Surrogate-model predictions

Q: What does ML-estimated r2SCAN+rVV10 give for Ca(111) on B-ended ReB2(0001) (rhenium diboride structure) (remark: this method has passed no lab check, and failed one on pairs that react)?
A: The work of separation W_sep is 2.74 J m⁻².

Task: estimate the ML-estimated r2SCAN+rVV10 result for P4/mmm MnGa(001) deposited on Pa-3 MgSe₂(100) (remark: this method failed a lab check: work of separation).
Answer: work of separation W_sep 2.27 J m⁻²

Task: estimate the ML-estimated r2SCAN+rVV10 result for P6₃/mmc PdTe(10-10) deposited on Fm-3m ScS(100).
Answer: work of separation W_sep 0.88 J m⁻²

Task: estimate the ML-estimated r2SCAN+rVV10 result for Fm-3m Co₂MnGe(110) deposited on P6/mmm ZrB₂(0001).
Answer: work of separation W_sep 4.59 J m⁻²

Q: What does ML-estimated r2SCAN+rVV10 give for Cu3Au(111) on Ta2C(01−11) (anti-CdI2 structure) (remark: this method has passed no lab check, and failed one on pairs that react)?
A: The work of separation W_sep is 3.13 J m⁻².

Task: estimate the ML-estimated r2SCAN+rVV10 result for Im-3m Li(111) deposited on Pnma PdSi(101).
Answer: work of separation W_sep 2.3 J m⁻²

Task: estimate the ML-estimated r2SCAN+rVV10 result for Fm-3m La(110) deposited on Pm-3m CoAl(110).
Answer: work of separation W_sep 2.72 J m⁻²

Q: What does ML-estimated r2SCAN+rVV10 give for Pm-3m FeNi₃(100) deposited on Fm-3m LaTe(100)?
A: The work of separation W_sep is 2.15 J m⁻².

Task: estimate the ML-estimated r2SCAN+rVV10 result for I4/mcm CoSn2(110) on R-3c LaAlO3(10-14) (remark: this method failed a lab check: work of separation).
Answer: work of separation W_sep 0.87 J m⁻²

Task: estimate the ML-estimated r2SCAN+rVV10 result for Cmcm CrB(010) deposited on Pnma SnSe(100) (remark: this method failed a lab check: work of separation).
Answer: work of separation W_sep 2.05 J m⁻²

Task: estimate the ML-estimated r2SCAN+rVV10 result for P6₃/mmc NiAs(10-10) deposited on Pm-3m HoMg(100).
Answer: work of separation W_sep 3.48 J m⁻²

Task: estimate the ML-estimated r2SCAN+rVV10 result for Fd-3m ScNi2(100) on Fm-3m LaSb(100).
Answer: work of separation W_sep 2.33 J m⁻²